Properties predicted by machine learning for possibly hypothetical materials (not simulated directly).

We ran ML-r²SCAN+U on monoclinic MnSnP2O7 (C2, no. 5) and found that its vibrational free energy (600 K) is -23 meV/atom.
When cubic Ag2MoO3(TeO3) (P213, no. 198) is calculated with ML-r2SCAN, the vibrational free energy (600 K) is -104 meV/atom.
We ran ML-r2SCAN on CsTh2Sb3 (P21/m) and found that its vibrational free energy (600 K) is -252 meV/atom.
We ran ML-r2SCAN on HfZrSi2 (Fmmm) and found that its vibrational free energy (600 K) is -103 meV/atom.
We ran ML-r2SCAN on hexagonal AlTa7O19 (P-6c2, no. 188) and found that its vibrational free energy (600 K) is -39 meV/atom.
We ran ML-r²SCAN+U on monoclinic Y2VO5 (C2/c, no. 15) and found that its vibrational free energy (600 K) is -55 meV/atom.
We ran ML-r²SCAN+rVV10 on BiIn3Te6 (P21) and found that its vibrational free energy (600 K) is -254 meV/atom.
We ran ML-r2SCAN on monoclinic Fe3Cu5O9 (P2/c, no. 13) and found that its vibrational free energy (600 K) is -56 meV/atom.
When orthorhombic VF (Pnma, no. 62) is calculated with ML-r²SCAN+rVV10, the vibrational free energy (600 K) is -82 meV/atom.
We ran ML-r2SCAN on monoclinic Ag3Cd2SbO6 (C2/m, no. 12) and found that its vibrational free energy (600 K) is -106 meV/atom.
When cubic Ba2PdCeO6 (Fm-3m, no. 225) is calculated with ML-r2SCAN, the vibrational free energy (600 K) is -92 meV/atom.
When cubic Cr4SnSe8 (F-43m, no. 216) is calculated with ML-r2SCAN, the vibrational free energy (600 K) is -158 meV/atom.
When rhombohedral SrFeTi(PO4)3 (R3c, no. 161) is calculated with ML-r²SCAN+U, the vibrational free energy (600 K) is -10 meV/atom.
When tetragonal Ba3InSe4H (I4/mcm, no. 140) is calculated with ML-r²SCAN+rVV10, the vibrational free energy (600 K) is -196 meV/atom.
When rhombohedral FrYTe2 (R-3m, no. 166) is calculated with ML-r²SCAN+rVV10, the vibrational free energy (600 K) is -257 meV/atom.
We ran ML-r²SCAN+U on trigonal MgMnAs2P2O12 (P-3, no. 147) and found that its vibrational free energy (600 K) is 10 meV/atom.